Machine-learning estimates, not calculations

monoclinic Pd₇Se₂ (100)/hexagonal ZrNi₃ (0001) interface | ML-r2SCAN+rVV10 | work of separation 3.48 J/m²